Neural-network predictions for real and hypothetical materials (not calculations):

Task: estimate the ML-r²SCAN+U shifted to the HSE06 gap result for Co$_4$O$_7$RbSr (P1).
Answer: refractive index in the long-wavelength limit 2.08